Surrogate-model predictions for real and hypothetical materials.

Formula; Space group; Method; Elastic shear modulus [GPa]
AlGe₈; R3̄m; ML-r2SCAN meta-GGA; 47.0
NaSc₇Hf₂N₁₀; R3m; ML-r2SCAN meta-GGA; 131
SrY₃₁; P2₁/c; ML-GGA-PBEsol; 22.7
NiPtGaO₆; P4₂nm; ML-r²SCAN+U; 89
Y₈AgPt₁₁; Cm; ML-r2SCAN meta-GGA; 39.1
Mn₄Fe₁₀O₂₁; C2/c; ML-r²SCAN+U; 75
SiIr₂Ge₂; I4/mmm; ML-r2SCAN meta-GGA; 69
MgAl₂SiP₄; Cm; ML-r2SCAN meta-GGA; 44.3
Ce₃TiGa₂Fe₃; R3̄m; ML-r2SCAN meta-GGA; 34.6
KV5S8; P21/c; ML-r2SCAN meta-GGA; 37.7
Y₆SiIrAu₄; P31m; ML-r2SCAN meta-GGA; 29.1
SrAg₂Ge₂; I4/mmm; ML-r2SCAN meta-GGA; 35.5